README: all listed values are machine-learned estimates of what the stated method would give and should not be cited as calculations or measurements. Some random noise has been added.

Evaluating the segregation energy (dopant energy at the best interface site minus that inside the semiconductor) for the Ni2B (relaxed from COD 1511265)/Si(001) interface with interstitial Pd (remark: an idealized interface) with ML-r2SCAN gives -1.8 eV.
Method: ML-r2SCAN; property: minimum segregation energy (interface minus semiconductor interior, at the most favourable site); structure: H at an interstitial site at the amorphous Mg0.8Al0.2O1.1/Si(001) interface (remark: an idealized interface; a learned potential made the glass); value: -0.6 eV.
The interface segregation energy for Ge occupying one Si site in the interfacial region of amorphous Al2Hf2O7/Si(001) (remark: an idealized interface; a learned potential made the glass), according to ML-r2SCAN, is about 0.1 eV.
Our ML-r2SCAN estimate of the segregation energy for an extra S atom between lattice sites in the interfacial region of Nb3Pt/Si(001) (remark: an idealized interface) is -2.2 eV.
If you need the dopant segregation energy (positive if the dopant prefers the semiconductor interior to every interface site) for substitutional Te at the junction of amorphous HfO2 and Ge(001) (remark: an idealized interface; a learned potential made the glass), ML-r2SCAN gives -1.1 eV.
For a single Ga atom replacing Si at the Si(110) face beneath a layer of VSi2 (CrSi2 type) (remark: an idealized interface), the segregation energy (minimum dopant energy over interface sites minus its energy within the semiconductor) at the ML-r2SCAN level of theory is -1.0 eV.
When Al substituting for Ge at the Ge(110) face beneath a layer of LaSi (remark: an idealized interface) is treated with ML-r2SCAN, the segregation energy (negative when the best interface site is more stable than a site inside the semiconductor) is -0.5 eV.
With ML-r2SCAN, the segregation energy per atom (most stable interface position minus a position inside the semiconductor) for a single B atom replacing Ge where amorphous Zr0.8Sc0.2O1.9 meets Ge(001) (remark: an idealized interface; a learned potential made the glass) is -1.49 eV.
System: the Sc/Ge(001) interface with a single C interstitial (remark: an idealized interface); functional: ML-r2SCAN; segregation energy (best interface site versus semiconductor bulk, negative values favour pile-up): about -2.9 eV.
Density functional theory with ML-r2SCAN puts the interface segregation energy for an interface between NiGa and SiGe(001) containing Se substituting for Si (remark: an idealized interface) at about -1.91 eV.
Q: What is the ML-r2SCAN bulk-to-interface segregation energy for an interface between amorphous ScTaO4 and SiGe(001) containing Be substituting for Si (remark: an idealized interface; a learned potential made the glass)? A: -1.2 eV.
The best-site segregation energy obtained with ML-r2SCAN for CoAl on Si(001) with interstitial Cr at the interface (remark: an idealized interface) is -1.94 eV.
The ML-r2SCAN result for the segregation energy per dopant atom of the Er3Si5 (AlB2 type with ordered vacancies)/Si(110) heterointerface hosting Hf at an interstitial site (remark: an idealized interface) is about -2.4 eV.
If ML-r2SCAN is used for the NiSb/Si(001) interface with a single Al interstitial (remark: an idealized interface), the resulting segregation energy (dopant energy at the best interface site minus that inside the semiconductor) is -2.7 eV.
The table lists the ML-r2SCAN bulk-to-interface segregation energy for an interstitial C atom at the W5Si3/Si(111) interface (remark: an idealized interface) as -2.2 eV.
Result for Tl on Ge(110) with the Cl_i defect at the interface (remark: an idealized interface), ML-r2SCAN level, segregation energy per atom (most stable interface position minus a position inside the semiconductor): -4.1 eV.
